monoclinic Ba2ScAg5S6 in C2/m, no. 12, Zn-on-Sc substitution, growth conditions giving the lowest defect formation energy by ML-r2SCAN with HSE06 band edges (remark: further charges may be stable) => formation energy E_f of the defect with charge -1 for a Fermi level at the top of the valence band 1.29 eV
orthorhombic ScIn3Fe2O8 in Pmmm, no. 47 by ML-r2SCAN+U => estimated band gap volume deformation potential -2.29 eV
monoclinic ZnTaNbO6 in Cm, no. 8, (20-1) surface, from the bulk band edges by ML-DFT-HSE06 => electron affinity χ 4.01 eV
monoclinic Ba2Al2Te5 in Pc, no. 7, N-on-Te substitution, growth conditions giving the lowest defect formation energy by ML-r2SCAN+rVV10 with HSE06 band edges (remark: further charges may be stable) => formation energy E_f of the defect with charge -1 for a Fermi level at the top of the valence band 3.55 eV
Mg3W2Se4S2Cl6O4 in P-3 by ML-r2SCAN+rVV10 => magnetization M 0.000 Bohr magnetons per atom
monoclinic Sb2ScSe4 in Cm, no. 8 by ML-DFT-r2SCAN => atomic volume 27.2 Å³/atom
glassy SiO2-P2O5-Nb2O5 (molar ratio 72.6:17.2:10.2) by ML-r2SCAN with HSE06's shift (remark: a learned potential made the glass; this method failed a lab check) => refractive index at a wavelength of 633 nm 1.599
monoclinic Y2MnFeO6 in P2_1/c, no. 14 by ML-r2SCAN+U => largest local moment 4.0 μB
orthorhombic Co2SeS2 in Pbcn, no. 60 by ML-r2SCAN+rVV10 => cohesive energy Ec 4.17 eV per atom
triclinic KCu4(PO4)3 in P-1, no. 2 by ML-r2SCAN shifted to the HSE06 gap => estimated offset of the absorption onset above the band gap 0.044 eV
orthorhombic Pd3Si2 in Cmcm, no. 63 by ML-DFT-r2SCAN => imaginary dielectric function ε2 (interband only) at 0.5 eV 40.2
orthorhombic Ca3Zn2CoNi in Cmmm, no. 65 by ML-DFT-r2SCAN => imaginary dielectric function ε2 (interband only) at 1.25 eV 25.5